Within ML-r2SCAN meta-GGA, RuRh2Au6 intermetallic (No. 12) is found to have a second-order elastic constant C66 of 57.6 GPa.